Learned estimates of DFT results for possibly hypothetical materials (not first-principles results)

| Crystal | Theory | Remark | n-type Schottky barrier height [eV] |
|---|---|---|---|
| Mo2B(001) on a SnO2(100) substrate | ML-r2SCAN+rVV10 with HSE06 band edges | this method failed a lab check | -0.5 |
| Y3Ge4(001) on a SnO2(110) substrate | ML-r2SCAN+rVV10 with HSE06 band edges | this method failed a lab check | -0.5 |
| CuAl2(110) on a SnSe(100) [Pnma] substrate | ML-r2SCAN+rVV10 with HSE06 band edges | this method failed a lab check | 0.3 |
| Fm-3m Au(110) on I222 Ag2BaSnS4(001) | ML-r2SCAN+rVV10 with HSE06 band edges | this method failed a lab check | 0.9 |
| TaO2(100) on a CaCd2P2(0001) substrate | ML-r2SCAN+rVV10 with HSE06 band edges | this method failed a lab check | 1.2 |
| YRh2(100) on a Cu2ZnGeS4(001) substrate | ML-r2SCAN+rVV10 with HSE06 band edges | this method failed a lab check | 0.8 |
| P4/mbm Nb3B2(100) on C2/m HgCdO2(010) | ML-r2SCAN+rVV10 with HSE06 band edges | this method failed a lab check | 0.0 |
| ZrW2(110) on a Bi4Ge3O12(110) substrate | ML-r2SCAN+rVV10 with HSE06 band edges | this method failed a lab check | 1.5 |
| LuIr2(111) on a Cu2HgSiS4(010) substrate, lattice match 2 | ML-r2SCAN+rVV10 with HSE06 band edges | this method failed a lab check | 0.7 |
| ScRh3(110) on a ScNdSn(110) [F-43m] substrate | ML-r2SCAN+rVV10 with HSE06 band edges | this method failed a lab check; 4f levels left out | 0.4 |
| Fm-3m Au(111) on P4/nmm Bi2OS2(001) | ML-r2SCAN+rVV10 with HSE06 band edges | this method failed a lab check | -0.2 |
| Nb2Se(001) on a SrGd2O4(100) substrate | ML-r2SCAN+rVV10 with HSE06 band edges | this method failed a lab check; 4f levels left out | 2.2 |